# Surrogate-model predictions for materials that may not exist

- AuPt₂CuSc₄ (R-3m): ML-DFT (r2SCAN) second-order elastic constant C12 103 GPa